Estimates from a network trained on simulations for known or invented materials (not first-principles results):

ML-r²SCAN predicts that a (001) slab of KBC₂F₈ in P2₁/m, no. 11 has an ionisation energy of 8.50 eV. ML-r²SCAN+rVV10 gives a (101) slab of scheelite-type CsReO₄ an ionisation energy of 7.03 eV. ML-r²SCAN predicts that the (010) surface of Al2S3 in Cc has an ionisation energy of 6.39 eV. ML-r²SCAN+rVV10 predicts that a (010) slab of CdTlO(OH)₂F in Cm, no. 8 has an ionisation energy of 6.56 eV. ML-r²SCAN+rVV10 gives a (012) slab of CsHoSiS₄ in P2₁2₁2₁, no. 19 (remark: 4f levels left out) an ionisation energy of 5.13 eV. ML-r²SCAN predicts that a (001) slab of KV₃O₇ in C2/m, no. 12 has an ionisation energy of 3.92 eV. ML-r²SCAN predicts that the (11-1) surface of Sr3NiRhO6 in C2/c has an ionisation energy of 2.72 eV. ML-r²SCAN+rVV10 predicts that a (120) slab of C₄H₆FeO₆ in P2₁2₁2₁, no. 19 has an ionisation energy of 3.91 eV.